Ba2AlO3Cl [P4/nmm] | ML-r2SCAN+rVV10 | B0 68 GPa
Sc6BTe2S9 [C2/c] | ML-r2SCAN+rVV10 | B0 49 GPa